Estimates, from a fitted model

Columns: ML-estimated zero-frequency dielectric constant; ML-estimated band gap [eV]; ML-estimated Debye temperature θ_D [K]; ML-estimated thermal conductivity [W/(cm K)]; ML-estimated Young's modulus [GPa]
ZrCaGe3O9, 10.7 5.34 457 0.028 122
Cd0.1Mg0.9O, 11.7 5.84 774 0.076 257
Mn4Sr0.66Ba0.34Ta4O15, 30.8 2.93 432 0.018 185
Sr12Nb6CO28, 19.8 4.08 408 0.015 123
Rb2Cd2Se0.1S2.9O12, 7.1 5.16 292 0.013 50
TaZrYO6, 24.3 4.51 491 0.030 214
ScSeClO3 (P2_1/c), 8.7 4.63 309 0.025 58
Al0.91B0.09N, 9.7 5.86 944 0.15 323
Sr2Si2NiO7, 8.4 4.99 491 0.027 120
AsBi3Dy3O14V, 22.7 2.93 325 0.013 110
Ti0.89Sn0.11PbO3, 133 3.71 312 0.019 114
TiCu0.7Pb0.3O3, 195 1.69 507 0.028 228
Mo2Mn3Sr5O14, 29.8 1.45 434 0.021 154
CsAuI4, 7.9 1.22 94.1 0.0044 14.5
Nb3Ba5SbO15, 28.3 3.67 390 0.014 153
PtNiSc2O6, 14.8 2.26 475 0.049 210
ZnFe1.6Co0.4Te4, 18.5 0.22 198 0.017 54
AgMnSeO6, 11.6 1.52 304 0.019 68
Al0.67B0.33N, 9.4 5.95 1033 0.22 362
Ba2Cu(ClO)2, 9.5 2.08 263 0.026 76
ZrSnO4 (Pbcn), 17.2 4.77 542 0.10 228
Sm0.95Gd0.05ScO3, 24.3 5.61 516 0.025 223
CoNa2Br4 (P4/mmm), 6.2 3.28 171 0.010 21.3
BiLaO3, 36.0 2.70 264 0.014 90
Na0.97K0.03F, 5.1 10.88 479 0.11 70
CaCsSb, 11.1 1.69 154 0.012 24.9
Ba3Mo3NiO15Ti, 16.8 2.50 361 0.017 104
AgCrNaO4, 8.4 1.87 287 0.012 43.7
OsMgNa2O4, 11.3 0.66 463 0.049 147
K6GeO8S (I4_1/amd), 6.9 4.76 324 0.013 44.2
Li2MgGe2O6, 7.3 5.76 545 0.045 132
RuTi3O8, 55 1.32 646 0.042 248